monoclinic NiLa6Te5 in C2/m was studied in ML-r2SCAN+rVV10, where its cohesive energy Ec including the spin-orbit interaction equals 4.99 eV atom⁻¹.